Estimated by a model fitted to DFT

Compound	Symmetry	System	Method	Remark	Result
zinc-blende silicon carbide	-	defect pair of a beryllium-on-silicon substitution and an antimony-on-silicon substitution	surrogate HSE06	-	pairing energy for neutral defects (energy cost of separating the pair) 2.39 eV
wurtzite gallium nitride	P63mc	gallium-vacancy-assisted migration of gallium-site zirconium, doubly negative	ML-r²SCAN	-	migration barrier 2.38 eV
zinc-blende boron nitride	-	defect pair of a lutetium-on-boron substitution and a silicon-on-boron substitution	estimated HSE06	-	pairing energy for Lu_B^{×} + Si_B^{•} -> (Lu_B–Si_B)^{•} (energy cost of separating the pair) -0.01 eV
monoclinic hafnia	P21/c	defect pair of a phosphorus-on-oxygen substitution and copper at an interstitial site	ML-HSE06	-	pairing energy for Fermi level at the conduction band minimum (energy cost of separating the pair) 0.7 eV
monoclinic zirconium dioxide	-	defect pair of a calcium-on-zirconium substitution and a hafnium-on-zirconium substitution	estimated HSE06	-	pairing energy for Ca_Zr′′ + Hf_Zr^{×} -> (Ca_Zr–Hf_Zr)′′ (energy cost of separating the pair) 0.02 eV
beta-silicon nitride	P63/m	defect pair of an iron-on-silicon substitution and lithium at an interstitial site	ML-HSE06	-	pairing energy for Fe_Si′′ + Li_i^{•} -> (Fe_Si–Li_i)′ (energy cost of separating the pair) 2.04 eV
beta-gallium(III) oxide	C2/m	defect pair of a nitrogen-on-oxygen substitution and an yttrium-on-gallium substitution	estimated HSE06	shallow levels aren't counted	(0/-) CTL above the VBM 2.39 eV
zinc-blende GaAs	F-43m	Al on Ga's site next to O on As's site	ML-HSE06	-	pairing energy for Al_Ga^{×} + O_As′ -> (Al_Ga–O_As)′ (energy cost of separating the pair) 0.58 eV
theta-aluminum oxide	C2/m	defect pair of a gallium-on-oxygen substitution and a tungsten-on-aluminum substitution	ML-estimated HSE06	-	pairing energy for Fermi level in the middle of the gap (energy cost of separating the pair) 2.13 eV
diamond-cubic carbon	Fd-3m	W_i migration, doubly positive	estimated r²SCAN	-	migration barrier 3.06 eV
c-silicon	-	defect pair of bismuth at a substitutional site and copper at a substitutional site	ML-HSE06	shallow levels aren't counted	(-/2-) CTL below the CBM 0.01 eV
bixbyite In2O3	Ia-3	Sc on In's site next to Si on In's site	surrogate HSE06	-	pairing energy for neutral defects (energy cost of separating the pair) 0.16 eV